Output of a DFT surrogate for possibly hypothetical materials:

Cd3BeTe4 [P-43m], Li on Cd's site
functional: ML-r2SCAN+rVV10 with HSE06 band edges
remark: further charges may be stable
transition level above valence band (0/-1): 0.1 eV

Cd3Mg2TeS4 [I-4m2], point defect Li_Cd
functional: ML-r2SCAN+rVV10 with HSE06 band edges
remark: further charges may be stable
transition level above valence band (0/-1): 0.3 eV

Sr2TmAsO6 [Fm-3m], Li on Sr's site
functional: ML-r2SCAN with HSE06 band edges
remark: further charges may be stable; 4f levels left out
transition level above valence band (0/-1): 0.8 eV

CaGeSiO5 [C2/c], point defect N_O
functional: ML-HSE
remark: further charges may be stable
transition level above valence band (0/-1): 2.4 eV

HfY2CaSe6 [P21/c], point defect Y_Ca
functional: ML-DD-RSH-CAM
remark: further charges may be stable
transition level above valence band (0/-1): 2.5 eV

orthorhombic Ru2Si3, point defect P_Si
functional: ML-HSE
remark: further charges may be stable
transition level above valence band (0/-1): 1.1 eV

NbGdO4 [P-1], point defect Nb_i
functional: ML-HSE
remark: further charges may be stable
transition level above valence band (0/-1): 4.4 eV

ZnBaAsF [P-62m], point defect As_F
functional: ML-HSE
remark: further charges may be stable
transition level above valence band (0/-1): 0.9 eV

Zn4P6S18 [C2/m], point defect Cl_S
functional: ML-DD-RSH-CAM
remark: further charges may be stable
transition level above valence band (0/-1): 2.1 eV

SnCdSbP [Cc], point defect C_Sb
functional: ML-HSE
remark: further charges may be stable
transition level above valence band (0/-1): 0.0 eV

BaSb2O6 [P-31m], point defect Si_Sb
functional: ML-r2SCAN with HSE06 band edges
remark: further charges may be stable
transition level above valence band (0/-1): 2.2 eV

monoclinic Al2SrO4, point defect Ho_Sr
functional: ML-DD-RSH-CAM
remark: further charges may be stable; 4f levels left out
transition level above valence band (0/-1): 7.6 eV

SiSeS [Cmmm], N on Se's site
functional: ML-DD-RSH-CAM
remark: further charges may be stable
transition level above valence band (0/-1): 1.4 eV

Pb3Li14K2O14 [Immm], point defect Ga_Pb
functional: ML-HSE
remark: further charges may be stable
transition level above valence band (0/-1): 1.1 eV

Nb2MgBa3O9 [P-3m1], point defect N_O
functional: ML-HSE
remark: further charges may be stable
transition level above valence band (0/-1): 1.7 eV

Mg3CdS4 [P-43m], point defect N_S
functional: ML-HSE
remark: further charges may be stable
transition level above valence band (0/-1): 1.2 eV

Zn2GeSiN4 [I-4], C on N's site
functional: ML-DD-RSH-CAM
remark: further charges may be stable
transition level above valence band (0/-1): 2.1 eV

ScInTe2 [I-43m], interstitial H
functional: ML-HSE
remark: further charges may be stable
transition level above valence band (0/-1): 0.1 eV

Ca2Si [Pnma], Li on Ca's site
functional: ML-r2SCAN with HSE06 band edges
remark: further charges may be stable
transition level above valence band (0/-1): 0.0 eV

TlLuTe2 [R-3m], N on Te's site
functional: ML-r2SCAN+rVV10 with HSE06 band edges
remark: further charges may be stable
transition level above valence band (0/-1): 0.0 eV

Li8As2Te [R-3m], point defect F_Te
functional: ML-HSE
remark: further charges may be stable
transition level above valence band (0/-1): 1.8 eV

Hf2Ni2AlAs [I-42d], interstitial As
functional: ML-r2SCAN+rVV10 with HSE06 band edges
remark: further charges may be stable
transition level above valence band (0/-1): 0.7 eV

SiC [P63mc], point defect P_Si
functional: ML-HSE
remark: further charges may be stable
transition level above valence band (0/-1): 3.2 eV

AlSiSe3 [P-31m], point defect N_Se
functional: ML-r2SCAN+rVV10 with HSE06 band edges
remark: further charges may be stable
transition level above valence band (0/-1): 0.7 eV

AgSbSe2 [Pnma], point defect Se_Sb
functional: ML-HSE
remark: further charges may be stable
transition level above valence band (0/-1): 0.6 eV

RaZr4As6O24 [R-3], point defect N_O
functional: ML-DD-RSH-CAM
remark: further charges may be stable
transition level above valence band (0/-1): 4.7 eV

Sr3Al2O6 [R-3c], point defect C_O
functional: ML-HSE
remark: further charges may be stable
transition level above valence band (0/-1): 3.2 eV

PtYSb [F-43m], point defect O_Sb
functional: ML-r2SCAN with HSE06 band edges
remark: further charges may be stable
transition level above valence band (0/-1): 0.2 eV

Ba6CaZrB6O18 [R-3], point defect Be_B
functional: ML-r2SCAN with HSE06 band edges
remark: further charges may be stable
transition level above valence band (0/-1): 1.4 eV

CaSrP2 [P-62m], point defect C_P
functional: ML-r2SCAN+rVV10 with HSE06 band edges
remark: further charges may be stable
transition level above valence band (0/-1): 1.0 eV

Cd3MgTe4 [I-42m], point defect K_Cd
functional: ML-r2SCAN+rVV10 with HSE06 band edges
remark: further charges may be stable
transition level above valence band (0/-1): 0.3 eV

Ti3Si7O20 [Cmmm], point defect V_Si
functional: ML-HSE
remark: further charges may be stable
transition level above valence band (0/-1): 1.4 eV